Properties predicted by machine learning for possibly hypothetical materials

Calculations on orthorhombic MnNi2Ge3(151) surface (Cmmm) with ML-DFT (r2SCAN) yield a γ_surf of 1.31 J/m2.

With ML-r2SCAN+U, we obtain for tetragonal Cu2CrO4(112) surface (I41/amd) (from the bulk band edges) an ionization potential of 6.14 eV.

With ML-DFT (r2SCAN), we obtain for orthorhombic RbCuAlF6 (Pnma) a hole eff. mass of 25.1 m0.

Calculations on rhombohedral Ni2AlSbO6 (R3) with ML-r2SCAN+U (remark: without LO-TO splitting) yield a highest optical phonon frequency at Γ of 725 cm^-1.

Calculations on cubic Dy2Mn2O7(211) surface (Fd-3m) with ML-RPBE yield a RPBE-calculated oxygen adsorption energy ΔE_O* of 0.80 eV.

With ML-r2SCAN+U, we obtain for tetragonal Co2Ge9Sb2H12O23(001) surface (P-4m2) an ionization potential of 5.45 eV.

With ML-DFT (r2SCAN), we obtain for monoclinic Zn3Bi2Se6 (C2) (temperature: 300) a κ_L (avg., isotopically pure, 300 K, r2SCAN-BTE) of 1.34 W/mK.

Calculations on a Fm-3m Al(100)/R-3m B6As(10-11) junction with ML-r2SCAN+rVV10 (remark: this method failed a lab check) yield an ideal work of separation of 2.68 J/m2.

Calculations on Pb2Sb2Te5 (P-3m1) (at 300 K) with ML-r2SCAN+rVV10 yield a lattice thermal conductivity without isotope scattering of 1.07 W/mK.

Calculations on Ca2N2S (C2/c) with ML-DFT (r2SCAN) yield a bulk elastic modulus of 66 GPa.

Calculations on tetragonal Mg2BaSi2O7 (P-421m) with ML-DFT (r2SCAN) yield a κ_L (avg., isotopically pure, 300 K, r2SCAN-BTE) of 3.3 W/mK.

With ML-hybrid DFT (HSE06), we obtain for triclinic Ba5Sr5Ca2O12 (P1) a high-frequency dielectric constant ε_∞ of 3.51.

Calculations on F18H14Sr2O (C2/c) with ML-hybrid DFT (HSE06) yield an estimated band gap of 9.63 eV.

Calculations on orthorhombic CsMnBrF4 (Pnma) with ML-HSEsol (remark: without LO-TO splitting) yield a highest optical phonon frequency at Γ of 627 cm^-1.

With ML-r2SCAN on a learned potential's paths, we obtain for N(i) diffusion in hexagonal Sc2ZrN (P63/mmc) (path: the easiest) a barrier height for migration of 1.58 eV.

With ML-DFT (r2SCAN), we obtain for rhombohedral CdAlSbSe (R3m) an ε_elec from r2SCAN of 8.2.

Calculations on the AlP0.875As0.125/Ga0.0625Al0.9375As interface grown on Si0.25Ge0.75(110) with ML-HSE06 with spin–orbit coupling (remark: this method failed a lab check) yield a conduction-band offset (Al0.9375Ga0.0625As minus AlAs0.125P0.875) of 0.25 eV.

With ML-hybrid DFT (HSE06), we obtain for orthorhombic Cs2PtAs2 (Cmcm) a high-frequency dielectric constant ε_∞ of 6.67.

Calculations on trigonal Sr5P4O15 (P-3m1) with ML-DFT (r2SCAN) yield a formation energy of -3.07 eV atom⁻¹.

Calculations on melt-quenched amorphous S-Pb (25 at.% Pb, balance S) with ML-DFT (r2SCAN) (remark: a learned potential made the glass) yield a static dielectric constant of 16.4.

With ML-r2SCAN+rVV10, we obtain for paired Bi-on-In and In-on-Bi antisites in cubic Na2InBi (Fm-3m) (charge: 0) a site-exchange energy for two neighboring atoms of 0.47 eV.

With ML-DFT (r2SCAN), we obtain for AlP(110) covered by YC2 a specific interfacial energy of 0.09 J/m2.

Calculations on orthorhombic Al2ZrO5 (Pnma) with ML-DFT (r2SCAN) yield a κ_L (avg., isotopically pure, 300 K, r2SCAN-BTE) of 7.9 W/mK.

Calculations on 4H-SiC(000-1) covered by ScRe2 with ML-r2SCAN with HSE06 band edges (remark: this method failed a lab check) yield a Φ_Bn of 1.07 eV.

With ML-DFT (r2SCAN), we obtain for SiO2/HfO2 (amorphous, oxide dipole layer with In/Nb = 75/25) (remark: a learned potential made the glass; this method failed a lab check; the HfO2 is largely crystalline) a V_t shift of -0.121 V.

Calculations on ThRh2As (I-42d) with ML-DFT (r2SCAN) yield a plasma energy of 1.64 eV.

With ML-r2SCAN, quasi-harmonic to first order, we obtain for monoclinic ScNb4Te8 (Cc) an average linear CTE at room temperature (r2SCAN) of 10.6 ×10⁻⁶ K⁻¹.

Calculations on orthorhombic Y6NiRh2Se3 (Pmm2) with ML-DFT (r2SCAN) yield a ρ(300 K) of 70 μΩ·cm.

Calculations on a film of P4/nmm LaOF(101) on I41/a BaMoO4(001) with ML-r2SCAN+rVV10 with HSE06 band edges yield a valence-band offset (LaOF minus BaMoO4) of 1.28 eV.

With ML-r2SCAN+rVV10, we obtain for an I4/mmm NbGa3(001)/Pnma Ba3GeO(010) junction (remark: this method failed a lab check) an ideal work of separation of 1.22 J/m2.

With ML-DFT (r2SCAN), we obtain for monoclinic Mn2AsTe(201) surface (C2) a γ_surf of 0.41 J/m2.

With ML-r2SCAN+rVV10, from the Fermi surface, we obtain for monoclinic Sn6BiSb2As5 (C2) a direction-averaged plasma frequency of 3.90 eV.